Compound; Space group; Case; Theory; Remark; Result
Zn2GeSiP4; I-4; Si antisite on the Ge site (Si_Ge), in the growth that favours it most; ML-r2SCAN with HSE06 band edges; further charges may be stable; defect formation energy at mid-gap -0.02 eV
SrTi2SnO6; R32; -; ML-r²SCAN; -; CBM effective mass 1.60 m_0
tetragonal CaO2(001)/fluorite CaF2(110) stack, coincidence cell 4; -; -; ML-r2SCAN+rVV10 with HSE06 band edges; -; ΔEv (CaO2 relative to CaF2) 3.15 eV
orthorhombic ZrSi(010)/cubic LaSn3(110) stack; -; -; ML-r2SCAN+rVV10; this method failed a lab check; interfacial work of separation 1.76 J/m^2
SrNi2S(PO4)3; Imma; (011) surface, from the bulk band edges; ML-HSE; -; IP 7.61 eV
DyFeB4; P2/m; (101) facet; ML-r²SCAN; -; surface energy per unit area 2.42 J/m^2
La4Cu3S8; I-42m; (100) facet; ML-r²SCAN; -; surface energy per unit area 0.67 J/m^2
amorphous Al27As16Se51S6; -; -; ML-r2SCAN with HSE06's shift; "a learned potential made the glass; this method failed a lab check"; estimated Tauc gap 2.13 eV
a-Hf15.7Ge14.7Zr3O66.7; -; -; ML-r2SCAN+rVV10; a learned potential made the glass; formation energy -2.82 eV per atom
amorphous Cu71Sc29 oxynitride with 50% N; -; -; ML-r2SCAN+rVV10; a learned potential made the glass; modulus of elasticity 96 GPa
Mn4Ga3Si5; R3; (10-14) surface; ML-RPBE; -; CO adsorption energy (RPBE) -1.48 eV
ZrSn2; Cmcm; (041) facet; ML-r²SCAN; -; E_vac − EF 4.30 eV
Cu4Ti3O8; R-3m; -; ML-r2SCAN+U; -; bulk elastic modulus 147 GPa
MoReOsB6; Ama2; -; ML-r²SCAN; -; E_form -0.37 eV per atom
ScMnAsO; P4/nmm; -; ML-r²SCAN; -; bulk elastic modulus 78 GPa
Ba5Si2P; I4/mcm; -; ML-r²SCAN; -; E_form -0.69 eV per atom
Ru3Sr in contact with a-HfSiO4; -; -; ML-r²SCAN; a learned potential made the glass; unrelaxed work of separation 1.79 J/m^2
a-Hf–Ba–Zr–Mg–O–N (15.2 at.% Hf, 11.1 at.% Ba, 10.7 at.% Zr, 4.1 at.% Mg, 42.4 at.% O and 16.5 at.% N); -; -; ML-r2SCAN+rVV10; a learned potential made the glass; modulus of elasticity 92 GPa
Lu(SeS3)F; P21/m; S antisite on the F site (S_F); ML-HSE; further charges may be stable; (-/0) level relative to the valence band maximum 0.97 eV
a-Si–Sr–Ti–O–N (26.3 at.% Si, 11.2 at.% Sr, 2.4 at.% Ti, 43.3 at.% O and 16.8 at.% N); -; -; ML-r²SCAN; a learned potential made the glass; estimated band gap including tail states 2.51 eV
Ru(0001) on Ti2N(111) (anti-rutile structure); -; -; ML-r2SCAN+rVV10; this method failed a lab check; interfacial work of separation 4.12 J/m^2
SnTeO4; Cmmm; (010) facet; ML-r²SCAN; -; IP 6.26 eV
AuAl2 on AlGaSb2(110); -; -; ML-r²SCAN; -; interfacial energy 0.77 J/m^2
Sr2Hf2AlIn2N7; R-3c; -; ML-r²SCAN; without LO-TO splitting; highest-frequency Γ mode without LO–TO splitting 711 cm^-1
a-Ta22.5Zn10.6O66.9; -; -; ML-r²SCAN; a learned potential made the glass; ε(0) 17.9
a-Si–Al–Hf–O–N (17.6 at.% Si, 13.4 at.% Al, 10.9 at.% Hf, 20.3 at.% O and 37.8 at.% N); -; -; ML-r2SCAN+rVV10; a learned potential made the glass; modulus of elasticity 182 GPa
Y12Co6Sb; Im-3; -; ML-r²SCAN; -; modulus of rigidity (G) 32.4 GPa
zinc-blende yttrium nitride; -; -; ML-r2SCAN, quasi-harmonic to first order; -; average linear CTE at 300 K (r2SCAN) 3.3 ppm/°C
Hf4Ti3FeNi4; I-42m; -; ML-r²SCAN; -; ħω_p 2.24 eV
Ni8Hf33N30; P-1; (001) facet; an ML model of the study of adsorption in HSE06 (starting from r2SCAN's structures); -; oxygen adsorption energy calculated with the HSE06 hybrid functional -0.19 eV
In(101)/ZrC(001) stack; -; -; ML-r2SCAN+rVV10; this method failed a lab check; interfacial work of separation 1.61 J/m^2
monolayer SnSe2 on Pd(100); -; -; ML-r2SCAN+rVV10 with HSE06 band edges; this method failed a lab check; Schottky barrier to the conduction band 0.15 eV